Estimates, from a fitted model

For each compound: ML-estimated Young's modulus [GPa]; ML-estimated bulk modulus B [GPa]; ML-estimated volume per atom [Å³ per atom]; ML-estimated Debye temperature [kelvin]; ML-estimated formation enthalpy [eV/atom]
Nb0.34Mn2.66 = 190 125 13.0 430 -0.09
hafnium monoxide = 310 226 12.1 420 -2.80
ErGa4F2 = 90 76 16.5 290 -1.57
Ga6P (space group R-3m) = 90 60 20 290 -0.13
Ba0.42Ni4Sb7.55Sn4.45 = 110 80 23 270 -0.25
Re0.6Nb0.4 (space group I4/mmm) = 290 283 15.9 320 -0.17
Sr(KO)2 = 62 46.6 19.9 340 -2.02
Ti0.38V0.62C = 480 263 9.6 910 -0.72